Surrogate-model predictions

1. CoS2 (100) (Pa-3)/Pd4Se (001) (P-421c) interface: estimated r2SCAN+rVV10 interfacial work of separation 1.87 J/m2
2. CuAu (101) bonded to Mo2C (110) (ζ-Fe2N type): estimated r2SCAN+rVV10 (remark: this method has passed no lab check, and failed one on pairs that react) interfacial work of separation 3.22 J/m2
3. NaHF2 (11-20) (R-3m)/ZrO2 (100) (P42/nmc) interface: estimated r2SCAN+rVV10 interfacial work of separation 1.18 J/m2
4. Tc (10-10) (P63/mmc)/Ta2N (0001) (P-31m) interface: estimated r2SCAN+rVV10 interfacial work of separation 6.32 J/m2